Machine-learning estimates, not calculations

At the ML-estimated r2SCAN+rVV10 level, Cd(0001) on TiSi2(111) (C49 structure) (remark: this method has passed no lab check, and failed one on pairs that react) shows an interfacial cleavage energy of 1.22 J m-2.
At the ML-estimated r2SCAN+rVV10 level, the orthorhombic SrNbO3(010)/stannite Ag2ZnSnS4(001) interface (remark: this method failed a lab check: work of separation) shows a work of separation (WoS) of 1.82 J m-2.
At the ML-estimated r2SCAN+rVV10 level, the tetragonal ZrO2(101)/hexagonal BN(0001) interface shows a work of separation (WoS) of 0.36 J m-2.
At the ML-estimated r2SCAN+rVV10 level, the L21 Co2MnSn(100)/cubic LaS(100) interface shows a work of separation (WoS) of 2.5 J m-2.
According to ML-estimated r2SCAN+rVV10, the trigonal Ta2C(0001)/hexagonal NbN(10-11) interface has a work of separation (WoS) of 4.62 J m-2.
According to ML-estimated r2SCAN+rVV10, the cubic SrMg(111)/hexagonal Hf(10-11) interface has a work of separation (WoS) of 2.12 J m-2.
According to ML-estimated r2SCAN+rVV10, Ba(110) bonded to NaF(110) (remark: this method failed a lab check: a work of adhesion's change between two substrates) has an interfacial cleavage energy of 0.54 J m-2.
At the ML-estimated r2SCAN+rVV10 level, the rhombohedral GaF3(01-12)/perovskite CaSnO3(010) interface shows a work of separation (WoS) of 0.79 J m-2.
At the ML-estimated r2SCAN+rVV10 level, Pnma HfSi(210) on I41/a CaMoO4(001) (remark: this method failed a lab check: work of separation) shows a work of separation (WoS) of 1.45 J m-2.
At the ML-estimated r2SCAN+rVV10 level, the monoclinic Pt5Se4(001)/A15 Cr3Si(100) interface shows a work of separation (WoS) of 2.89 J m-2.
At the ML-estimated r2SCAN+rVV10 level, I4/mmm TiAl3(001) on Fm-3m TiC(100) shows a work of separation (WoS) of 2.91 J m-2.
According to ML-estimated r2SCAN+rVV10, the monoclinic Co2Al9(001)/B2 ErMg(110) interface has a work of separation (WoS) of 2.72 J m-2.
At the ML-estimated r2SCAN+rVV10 level, Sr(001) bonded to Ti5Si3(10−10) (remark: this method has passed no lab check, and failed one on pairs that react) shows an interfacial cleavage energy of 1.74 J m-2.
According to ML-estimated r2SCAN+rVV10, the hexagonal Ti(10-10)/cubic NaCl(110) interface (remark: this method failed a lab check: work of separation) has a work of separation (WoS) of 0.74 J m-2.
According to ML-estimated r2SCAN+rVV10, P6/mmm LaCu2(10-11) on R-3m Ge4As2Te7(0001) (remark: this method failed a lab check: work of separation) has a work of separation (WoS) of 1.27 J m-2.
At the ML-estimated r2SCAN+rVV10 level, the orthorhombic Nb2B3(111)/cubic TiC(100) interface shows a work of separation (WoS) of 3.01 J m-2.
At the ML-estimated r2SCAN+rVV10 level, Sc(0001) bonded to ZnO(10−10) (remark: this method failed a lab check: a work of adhesion's change between two substrates) shows an interfacial cleavage energy of 2.68 J m-2.
At the ML-estimated r2SCAN+rVV10 level, the orthorhombic Mo2C(101)/orthorhombic BaZnOS(110) interface (remark: this method failed a lab check: work of separation) shows a work of separation (WoS) of 2.48 J m-2.
At the ML-estimated r2SCAN+rVV10 level, the hexagonal GaN(11-20)/α-CdP2(110) interface shows a work of separation (WoS) of 0.88 J m-2.
According to ML-estimated r2SCAN+rVV10, Pm-3m RuAl(110) on P63/mmc Ti(10-11) has a work of separation (WoS) of 4.97 J m-2.
At the ML-estimated r2SCAN+rVV10 level, the orthorhombic Cr3C2(001)/orthorhombic PtGe2(110) interface shows a work of separation (WoS) of 2.85 J m-2.
At the ML-estimated r2SCAN+rVV10 level, the CrB-type TaB(010)/hexagonal Nb3S4(10-10) interface shows a work of separation (WoS) of 3.12 J m-2.
At the ML-estimated r2SCAN+rVV10 level, the tetragonal TiAl3(112)/tetragonal Sn(101) interface shows a work of separation (WoS) of 1.67 J m-2.
At the ML-estimated r2SCAN+rVV10 level, the tetragonal PdHg(110)/cubic CuI(111)A interface (remark: this method failed a lab check: work of separation) shows a work of separation (WoS) of 0.71 J m-2.